Machine-learning estimates, not calculations

Formula	Method	Remark	Work of separation [J/m²]
Zr (101̄1) (P6₃/mmc)/Ba₂CaWO₆ (112) (I4/m) stack	ML-r2SCAN+rVV10	this method failed a lab check: work of separation	2.55
Zr₃AlN (001) (Cmcm)/BiInO₃ (100) (Pna2₁) stack	ML-r2SCAN+rVV10	this method failed a lab check: work of separation	3.91
MgSe (100) (Fm3̄m)/BeTe (100) (F4̄3m) stack	ML-r2SCAN+rVV10	-	0.93
P63/mmc AuSn(10-10) on I4/mcm TlInTe2(110)	ML-r2SCAN+rVV10	this method failed a lab check: work of separation	0.87
Fm-3m NiSi2(110) on I4/mmm Rb2HgO2(001)	ML-r2SCAN+rVV10	this method failed a lab check: work of separation	0.35
Ni₃S₂ (011̄2) (R32)/GaAs (110) (F4̄3m) stack	ML-r2SCAN+rVV10	this method failed a lab check: work of separation	1.58
TbZn (110) (Pm3̄m)/ZnGa₂O₄ (110) (Fd3̄m) stack	ML-r2SCAN+rVV10	this method failed a lab check: work of separation	2.78
P-421c Pd4Se(001) on P21/m ZrSe3(101)	ML-r2SCAN+rVV10	this method failed a lab check: work of separation	1.78
orthorhombic perovskite-type CaZrO₃ (001)–Pb (001) interface	ML-r2SCAN+rVV10	this method failed a lab check: a work of adhesion's change between two substrates	0.45
Mo₃Ge (110) (Pm3̄n)/InP (110) (F4̄3m) stack	ML-r2SCAN+rVV10	this method failed a lab check: work of separation	3.29
TbZn (100) (Pm3̄m)/BaO (100) (Fm3̄m) stack	ML-r2SCAN+rVV10	this method failed a lab check: work of separation	1.19
Mo₃Ga (110) (Pm3̄n)/Nb₂Se₃ (101̄) (P2₁/m) stack	ML-r2SCAN+rVV10	-	2.3